Surrogate-model predictions

Calculations on a Cl atom at an interstitial site beside Hf in place of one Si atom in 4H-SiC with estimated HSE06 yield a binding energy (attraction positive) for Hf_Si(0) + Cl_i(-1) → Hf_Si–Cl_i(-1) of 0.62 eV. Calculations on Lu at a site normally held by Hf and W occupying one Hf site on neighbouring sites in polar orthorhombic HfO2 with ML-estimated HSE06 (remark: shallow levels aren't counted) yield a thermodynamic charge transition level (-5/-7) from the valence band of 5.9 eV.